Rough figures, taken from calculations and perturbed at random.

As for AlAs0.125Sb0.875/Al0.5625Ga0.4375Sb grown on GaSb(001), the CBM of Al0.5625Ga0.4375Sb relative to AlAs0.125Sb0.875 with approximate HSE06 with spin–orbit coupling comes out at -0.3 eV.
For the interface of AlN grown on (0001) GaN, approximate HSE06 gives the VBM of AlN relative to GaN as about -0.5 eV.
The dopant energy in bulk AlAs relative to bulk GaAs for Sn in place of Al or Ga at the interface of AlAs on GaAs(001) (1.56×10¹⁴ per cm²), according to approximate r2SCAN, is about -0.15 eV.
Checked the approximate r2SCAN+rVV10 with HSE06 band edges CBM of V2O5 relative to HfO2 for P21/m V2O5(001) on P42/nmc HfO2(101) and got -5.4 eV.
Approximate r2SCAN+rVV10 predicts the work of separation per unit area for trigonal La2O3(01-11)/K3OI(100) to be about 1.4 J/m2.
For monolayer HfSSe stacked on monolayer PdSe2 (remark: this method failed a lab check: barrier for holes), the approximate r2SCAN+rVV10 with HSE06 band edges VBM of PdSe2 relative to HfSSe is about 0.14 eV.
For the peak energy of the highest guest-atom jump for vacancy-assisted diffusion of substitutional tin on magnesium sites in MgO (net charge 0), the approximate r2SCAN value is 3.1 eV.
With exchange and correlation described by approximate r2SCAN, the migration energy (Em) parallel to [0 0 1] for nickel interstitial migration in zircon-type ZrSiO4 (doubly positive, unpaired electrons: 2) is 0.59 eV.
Our approximate r2SCAN+rVV10 with HSE06 band edges estimate of the CBM of MoTeSe relative to Mo0.25W0.75Se2 for monolayer MoTeSe stacked on monolayer Mo0.25W0.75Se2 is about -0.6 eV.
The value we adopt for the approximate PBE0 E_bind (positive if bound) for Ta_{Hf}• + Zr_{Hf}× -> (Ta_{Hf}–Zr_{Hf})• of Ta on Hf's site next to Zr on Hf's site in monoclinic HfO2 (P21/c) is about -0.27 eV.
As for P-62m SrAs(10-10) on R-3m B6P(10-11), the CBM of SrAs relative to B6P with approximate r2SCAN+rVV10 with HSE06 band edges comes out at about -1.5 eV.
For the p-type barrier height for Hf3Si2 on Cd2SeTe(110) (remark: this method failed a lab check: a barrier's change between two contacts on one III–V crystal; this method failed a lab check: a barrier's change between two nitrides or other such compounds on Si or Ge), the approximate r2SCAN with HSE06 band edges value is about 1.80 eV.
The approximate r2SCAN+rVV10 with HSE06 band edges data give the CBM of BeO relative to SnSe for the BeO(10-10)/SnSe(010) (Cmcm) heterojunction as 5.12 eV.
Evaluating the energy of segregation to the interface from within In0.5Ga0.5As for Cu_i at the In0.5Al0.5As/In0.5Ga0.5As(001) heterointerface (1.44×10¹⁴ cm⁻²) with approximate HSE06 gives about 0.1 eV.
The entry for the complex formed by hafnium-site lanthanum and hydrogen at an interstitial site (La_{Hf}–H_{i}) in monoclinic HfO2 (P21/c) records the approximate r2SCAN E_bind (positive if bound) for La_{Hf}× + H_{i}• -> (La_{Hf}–H_{i})• as about 0.1 eV.
